Estimates for ideal, clean interfaces

crystal  theory  remark  work of interfacial separation [J m-2]
tetragonal MoO$_{2}$(001)/cubic FeRh(100)  ML-r2SCAN+rVV10  -  3.19
tetragonal TaTe$_{4}$(100)/cubic RuSi(100)  ML-r2SCAN+rVV10  this method failed a lab check: work of separation  1.39
Fm-3m Pb(111) on P63/mcm Hf5Ge3(0001)  ML-r2SCAN+rVV10  -  2.07
tetragonal Sn(110)/trigonal PtSe$_{2}$(0001)  ML-r2SCAN+rVV10  -  0.53
orthorhombic Ti$_{3}$B$_{4}$(001)/tetragonal MoO$_{2}$(001)  ML-r2SCAN+rVV10  -  3.61
cubic ZrRh$_{3}$(100)/pyrite-type PdAs$_{2}$(100)  ML-r2SCAN+rVV10  -  3.34
cubic Mo$_{3}$Si(111)/cubic Si(111)  ML-r2SCAN+rVV10  this method failed a lab check: work of separation  4.28
hexagonal Ta$_{2}$GaC(0001)/rhombohedral SrCN$_{2}$(11$\bar{2}$0)  ML-r2SCAN+rVV10  this method failed a lab check: work of separation  1.19
orthorhombic SrRuO$_{3}$(010)/cubic YSb(100)  ML-r2SCAN+rVV10  -  2.63
Im-3m V(100) on I-4 Cu2ZnSnS4(100)  ML-r2SCAN+rVV10  this method failed a lab check: work of separation  3.69
orthorhombic W$_{2}$C(010)/hexagonal Ru(10$\bar{1}$1)  ML-r2SCAN+rVV10  -  5.55
orthorhombic ScSi(001)/rock-salt ErAs(100)  ML-r2SCAN+rVV10  -  1.31
trigonal CaZn$_{2}$As$_{2}$(0001)/orthorhombic GeS(001)  ML-r2SCAN+rVV10  -  0.4
trigonal Sb$_{2}$Te(0001)/hexagonal Hf(0001)  ML-r2SCAN+rVV10  -  1.9
P-3m1 Ac2O3(01-11) on R-3m NaInSe2(01-12)  ML-r2SCAN+rVV10  -  1.04
I4/mmm NbGa3(101) on I41/amd TaBO4(110)  ML-r2SCAN+rVV10  this method failed a lab check: work of separation  1.35